Estimated by a model fitted to DFT

cubic Nb$_3$Pt(110)/cubic K$_2$Te(111) by ML-predicted r2SCAN+rVV10 (remark: this method failed a lab check: work of separation) -> interfacial work of separation 0.97 J/m^2
orthorhombic LaRh(001)/orthorhombic Sr$_2$SnS$_4$(010) by ML-predicted r2SCAN+rVV10 (remark: this method failed a lab check: work of separation) -> interfacial work of separation 1.69 J/m^2
hexagonal Nb$_3$S$_4$(10$\bar{1}$0)/tetragonal Sr$_4$As$_2$O(001) by ML-predicted r2SCAN+rVV10 (remark: this method failed a lab check: work of separation) -> interfacial work of separation 1.67 J/m^2
Fd-3m Bi2Ru2O7(111) on Fm-3m Ir(111) by ML-predicted r2SCAN+rVV10 -> interfacial work of separation 2.44 J/m^2
film of Sn(100) on GeO$_2$(100) (rutile type) by ML-predicted r2SCAN+rVV10 (remark: this method failed a lab check: a work of adhesion's change between two substrates) -> interfacial work of separation 0.44 J/m^2
orthorhombic PtSi(101)/rhombohedral RbTbSe$_2$(0001) by ML-predicted r2SCAN+rVV10 (remark: this method failed a lab check: work of separation) -> interfacial work of separation 0.49 J/m^2
cubic Co(100)/HfO$_2$(100) [Pca2$_1$] by ML-predicted r2SCAN+rVV10 (remark: this method failed a lab check: work of separation) -> interfacial work of separation 1.73 J/m^2
P6422 TaSi2(0001) on Fm-3m PbF2(111) by ML-predicted r2SCAN+rVV10 (remark: this method failed a lab check: work of separation) -> interfacial work of separation 1.24 J/m^2
hexagonal TaB$_2$(10$\bar{1}$2)/rhombohedral KDyS$_2$(10$\bar{1}$1) by ML-predicted r2SCAN+rVV10 (remark: this method failed a lab check: work of separation) -> interfacial work of separation 1.45 J/m^2
Pm-3m TiRu(111) on I4/mmm WSi2(001) by ML-predicted r2SCAN+rVV10 -> interfacial work of separation 5.05 J/m^2
cubic CaO(100)/orthorhombic CoAsS(010) by ML-predicted r2SCAN+rVV10 -> interfacial work of separation 0.55 J/m^2
hexagonal Co(0001)/orthorhombic YGe(010) by ML-predicted r2SCAN+rVV10 -> interfacial work of separation 3.22 J/m^2